Formula & Theory & Volumetric mass density [g/cm^3] \\
\hline
Si$_{23.6}$Y$_{11.6}$O$_{64.7}$ glass & an ML model of a learned potential & 3.21 \\
amorphous Si61Ni39 oxynitride with 21% N & an ML model of a learned potential & 2.94 \\
Y$_{14.1}$Sc$_{8.7}$Si$_{8}$Ta$_{5.4}$O$_{63.8}$ glass & an ML model of a learned potential & 4.87 \\
amorphous Si64Sr23Ta13 oxide & an ML model of a learned potential & 3.54 \\